Learned estimates of DFT results for materials that may not exist

ML-r2SCAN run on Sr4MgZr4TeN8 (R32) finished: mean electron mass = 0.5 m_e
ML-r²SCAN+rVV10 run on MgCaBr4 (magnesium calcium bromide) (P2/m) finished: mean electron mass = 0.5 m_e
ML-r²SCAN+U run on Ca2CrNbO6 (calcium chromium niobium oxide) (P2_1/m) finished: mean electron mass = 1.1 m_e
ML-r2SCAN run on Mg3BaO4 (magnesium barium oxide) (Cmmm) finished: mean electron mass = 0.5 m_e
ML-r²SCAN+U run on TbMn2O5 (terbium manganese oxide) (Pbam) finished: mean electron mass = 5 m_e
ML-r²SCAN+rVV10 run on Cs3LaAu2O6 (cesium lanthanum gold oxide) (P-3m1) finished: mean electron mass = 1.5 m_e
ML-r²SCAN+rVV10 run on CsAgYBr5 (C2/c) finished: mean electron mass = 0.7 m_e
ML-r²SCAN+rVV10 run on PtTe7Se32 (P1) finished: mean electron mass = 1.5 m_e
ML-r2SCAN run on Ti4Bi2W2O17 (titanium bismuth tungsten oxide) (P2_1) finished: mean electron mass = 2.2 m_e
ML-r2SCAN run on GdCN2F (Pnma) finished: mean electron mass = 6 m_e
ML-r2SCAN run on K2Sr2C3O9 (R3) finished: mean electron mass = 0.7 m_e
ML-r²SCAN+U run on TiGa2MoO8 (Cmmm) finished: mean electron mass = 0.9 m_e
ML-r2SCAN run on NaTl(BF4)2 (P-3) finished: mean electron mass = 1.0 m_e
ML-r²SCAN+rVV10, without spin-orbit coupling, over all directions run on LaZn3As3 (R-3) finished: mean electron mass = 0.5 m_e
ML-r2SCAN run on Cd4BeO5 (Cmc21) finished: mean electron mass = 0.20 m_e
ML-r²SCAN+U run on Mg2VO4 (magnesium vanadium oxide) (Cm) finished: mean electron mass = 7 m_e